Estimates, from a fitted model

Columns: ML-estimated photoelectric work function [eV]; ML-estimated Young's modulus [GPa]; ML-estimated melting point [kelvin]; ML-estimated total thermal conductivity [W m⁻¹ K⁻¹]; ML-estimated formation enthalpy per atom [eV/atom]
Y0.94Lu0.06 3.17 63 1664 11.7 -0.09
Ti3Te2 4.21 76 1796 3.97 -0.71
CsRu2As2 1.89 68 1493 8.0 -0.47
CsNa3Te2 (C2/m) 3.22 22.0 1078 1.08 -1.13
NbRh2 4.57 302 1979 20.8 -0.43
K2PdC4N4Cl2 4.79 16.6 530 1.52 -0.35
Zn5PAl2 4.38 102 896 21.9 -0.17
Ge0.19Sn0.81 4.42 60 540 19.3 0.01
Y0.03Nd0.97B5.87 3.26 253 2873 66 -0.49
LaAl0.4B5.69 2.89 314 2749 78 -0.53
Ru2O3 5.34 255 1638 26.0 -1.00
CsCo0.25Pt0.75Cl3 (Pm-3m) 5.05 21.6 749 0.71 -1.40
SrP2Cu2 3.59 117 1380 17.3 -0.66
Ce5Pt3 (P63/mcm) 2.59 55 1498 1.76 -0.94
La1.6Sr1.4Mn2O7 3.88 176 1965 5.3 -2.96
Dy0.9Gd0.1 3.21 60 1540 6.8 -0.07
Mo0.04Ta0.96C0.98 4.12 509 3937 44.3 -0.72
Hg7.5As4Br0.3Cl5.7 5.27 31.7 599 0.501 -0.47
GdTlTe2 3.84 46.7 1434 0.86 -1.16
InSeBr7 5.30 15.9 463 0.60 -0.52
Nd0.9Gd0.1 3.15 43.1 1235 7.8 -0.06
TlBi0.14Sb0.86Te2 4.76 48.1 841 0.79 -0.23
Hf5B6 (Cmmm) 3.77 415 2813 48.7 -0.93
La0.87Sr2.13Ca2O7 3.95 121 1853 1.64 -2.97